README: all listed values are machine-learned estimates of what the stated method would give and should not be cited as calculations or measurements. Some random noise has been added.

The short answer is that the estimated r2SCAN relaxed work of separation (impurity left on the energetically preferred surface) for Os(0001) on δ-MoN-type MoN(0001) with 1.1e15 S atoms per square centimetre where the two meet (remark: not checked against measurements) is 0.7 J/m².
[estimated HSE06] The defect-defect binding energy for substitutional Ag on the Zr site paired with a single Sc atom replacing Zr at nearest-neighbour distance in Hf0.5Zr0.5O2 in hafnia's polar orthorhombic form, with Hf and Zr in alternate (001) planes (remark: all defects neutral) is 0.3 eV.
Method: estimated r2SCAN; property: interfacial segregation energy; structure: interstitial Pd at the interface that SiGe(110) forms with Na (remark: an idealized interface); value: -1.3 eV.
The estimated r2SCAN+rVV10 number for the film-substrate work of separation (including relaxation, with the impurity remaining on the surface where it is more stable) of Ni(111) bonded to wurtzite-type AlN(10-10) with an amount of O equivalent to 0.21 ML in between (remark: this method failed its lab check) is 2.1 J/m2.
The estimated HSE06 defect-pair binding energy for the P-on-Ge substitution adjacent to an extra Co atom between lattice sites in Ge (Fd-3m) (remark: all defects neutral) is about 1.0 eV.
For the Al_i defect and one H atom in an interstitial position on neighbouring sites in TiO2 (P42/mnm), the binding energy (cost of moving the two defects far apart, all species neutral) expected from estimated HSE06 is 0.3 eV.
The estimated HSE06 result for the complex binding energy (sum of the two neutral formation energies minus that of the neutral pair) of an interstitial Fe atom paired with F at a site normally held by N at nearest-neighbour distance in cubic BN is about 2.4 eV.
Question: For substitutional Be on the Si site at the interface of ScSi on Si(111) (remark: an idealized interface), what is the segregation energy (best interface site versus semiconductor bulk, negative values favour pile-up) in estimated r2SCAN? Answer: -1.7 eV.
